Estimates, from a fitted model

Columns: ML-estimated volume per atom [Å³/atom]; ML-estimated modulus of rigidity [GPa]; ML-estimated Debye temperature [kelvin]; ML-estimated thermal conductivity [W/(cm K)]; ML-estimated maximum zone-centre phonon frequency [cm-1]
CsPPbSe3 | 32.0, 8.6, 130, 0.00409, 400
Co3HoP2 | 13.05, 98, 450, 0.076, 430
SnCuO3 | 11.75, 51, 390, 0.072, 710
BrF3Sn2 | 21.4, 8.5, 150, 0.0096, 400
Br5Nd7O9Se4Ta2 | 20.2, 33.3, 250, 0.0142, 640
As2Si3Ni | 17.62, 55, 430, 0.130, 420
PdFeAsO6 | 10.78, 68, 480, 0.082, 790
Au6S6O5 | 18.46, 14.7, 160, 0.0309, 740
Na3Pr(VO4)2 | 14.26, 29.5, 380, 0.0206, 910
CdH8Al6Cl2N2 (P-1) | 14.15, 19.7, 370, 0.0291, 1900
Cu2Y2CaP2O11 | 11.94, 54, 500, 0.0264, 1100
Mg2Tm4K2Te3O18 | 12.54, 73, 460, 0.0194, 800
Co21Sr2B6 | 11.11, 79, 420, 0.130, 530
GaLa3S7Sr | 23.8, 30.4, 290, 0.0101, 380
Eu2B5Cl0.04Br0.96O9 | 12.43, 42.9, 430, 0.0325, 1500
KGa5Se8 | 25.9, 17.6, 210, 0.0111, 300